Estimated by a model fitted to DFT

cubic In2O3, O_i defect adjacent to Fe on the In sublattice
functional: ML-HSE06
pair binding energy (Fe_In(0) + O_i(0) → Fe_In–O_i(0)): 0.39 eV